Surrogate-model predictions

P63/mmc Mg(0001) on P-43m Cu3TaSe4(110) by ML-predicted r²SCAN+rVV10 (remark: this method failed a lab check: work of separation) → interfacial work of separation 0.76 J m⁻²
Mg(0001)–Ni2Si(100) interface by ML-predicted r²SCAN+rVV10 (remark: this method has passed no lab check, and failed one on pairs that react) → interfacial work of separation 2.48 J m⁻²
I41/amd GdVO4(110) on R-3m Tl2O(0001) by ML-predicted r²SCAN+rVV10 → interfacial work of separation 0.31 J m⁻²
Mo3Ge(111) (Pm-3n)/Co(100) (Fm-3m) interface by ML-predicted r²SCAN+rVV10 → interfacial work of separation 4.1 J m⁻²
As(0001) (R-3m)/Sb2Te(0001) (P-3m1) interface by ML-predicted r²SCAN+rVV10 → interfacial work of separation 0.32 J m⁻²
WC(11-20) (P-6m2)/SrSn(010) (Cmcm) interface by ML-predicted r²SCAN+rVV10 → interfacial work of separation 2.24 J m⁻²
BaAg5(11-21) (P6/mmm)/Cu2ZnGeS4(001) (I-42m) interface by ML-predicted r²SCAN+rVV10 (remark: this method failed a lab check: work of separation) → interfacial work of separation 1.12 J m⁻²
RuTe2(110) (Pa-3)/TiO2(110) (P4_2/mnm) interface by ML-predicted r²SCAN+rVV10 → interfacial work of separation 0.63 J m⁻²
IrGe(101) (Pnma)/Ru(0001) (P6_3/mmc) interface by ML-predicted r²SCAN+rVV10 → interfacial work of separation 3.99 J m⁻²
Fm-3m Cu(100) on Fd-3m LaRu2(110) by ML-predicted r²SCAN+rVV10 → interfacial work of separation 3.19 J m⁻²
BaSnO3(110) (Pm-3m)/AuI(001) (P4_2/ncm) interface by ML-predicted r²SCAN+rVV10 → interfacial work of separation 0.36 J m⁻²
CuAl(10-1) (C2/m)/Gd2BiO2(001) (I4/mmm) interface by ML-predicted r²SCAN+rVV10 → interfacial work of separation 2.21 J m⁻²
R-3c Ni3C(10-14) on P4/mmm CoPt(101) by ML-predicted r²SCAN+rVV10 → interfacial work of separation 3.81 J m⁻²
AuZn(100) (Pm-3m)/MgPd(110) (Pm-3m) interface by ML-predicted r²SCAN+rVV10 → interfacial work of separation 2.41 J m⁻²
Be(0001) (P6_3/mmc)/MoTe2(0001) (P6_3/mmc) interface by ML-predicted r²SCAN+rVV10 (remark: this method failed a lab check: work of separation) → interfacial work of separation 0.41 J m⁻²
Pt(100) (Fm-3m)/Ni3Se2(10-11) (R32) interface by ML-predicted r²SCAN+rVV10 → interfacial work of separation 2.51 J m⁻²
Ni(001) on B-ended MgB2(0001) (aluminium diboride structure) by ML-predicted r²SCAN+rVV10 (remark: this method has passed no lab check, and failed one on pairs that react) → interfacial work of separation 5.28 J m⁻²
Hf(0001)–MgB2(10−11) interface by ML-predicted r²SCAN+rVV10 (remark: this method has passed no lab check, and failed one on pairs that react) → interfacial work of separation 4.09 J m⁻²
Pm-3m TiIr3(110) on Pnma La2TiO5(001) by ML-predicted r²SCAN+rVV10 (remark: this method failed a lab check: work of separation) → interfacial work of separation 2.3 J m⁻²
TmTl(110) (Pm-3m)/VIr3(110) (Pm-3m) interface by ML-predicted r²SCAN+rVV10 → interfacial work of separation 4.23 J m⁻²
HfTe5(010) (Cmcm)/Mg2Ge(111) (Fm-3m) interface by ML-predicted r²SCAN+rVV10 (remark: this method failed a lab check: work of separation) → interfacial work of separation 0.41 J m⁻²
CaF2(111) (Fm-3m)/CsH(100) (Fm-3m) interface by ML-predicted r²SCAN+rVV10 → interfacial work of separation 0.26 J m⁻²
Si3Ge(112) (P-4m2) [diamond structure (110)]/Bi2S3(100) (Pnma) interface by ML-predicted r²SCAN+rVV10 → interfacial work of separation 1.16 J m⁻²
Pt3Sn(111)–Ti-terminated Ti2GaC(0001) interface by ML-predicted r²SCAN+rVV10 (remark: this method has passed no lab check, and failed one on pairs that react) → interfacial work of separation 4.96 J m⁻²
Ga(010)–MoB2(01−12) interface by ML-predicted r²SCAN+rVV10 (remark: this method has passed no lab check, and failed one on pairs that react) → interfacial work of separation 2.7 J m⁻²
Pm-3m LaZn(100) on P4/nmm BaHCl(001) by ML-predicted r²SCAN+rVV10 (remark: this method failed a lab check: work of separation) → interfacial work of separation 0.37 J m⁻²
Pnma BaCO3(001) on R-3m KLaTe2(11-20) by ML-predicted r²SCAN+rVV10 → interfacial work of separation 0.46 J m⁻²
ZrTe(10-11) (P-6m2)/Hf3Si2(100) (P4/mbm) interface by ML-predicted r²SCAN+rVV10 → interfacial work of separation 2.75 J m⁻²
TaSe3(10-1) (P2_1/m)/W2C(101) (Pbcn) interface by ML-predicted r²SCAN+rVV10 → interfacial work of separation 1.9 J m⁻²
NiSb2(010) (Pnnm)/RbHoSe2(10-14) (R-3m) interface by ML-predicted r²SCAN+rVV10 (remark: this method failed a lab check: work of separation) → interfacial work of separation 0.4 J m⁻²
NbN(100) (Fm-3m)/Er2O2Se(0001) (P-3m1) interface by ML-predicted r²SCAN+rVV10 (remark: this method failed a lab check: work of separation) → interfacial work of separation 1.96 J m⁻²
SrMg(100) (Pm-3m)/Ba2ZnAs2(010) (Ibam) interface by ML-predicted r²SCAN+rVV10 (remark: this method failed a lab check: work of separation) → interfacial work of separation 0.82 J m⁻²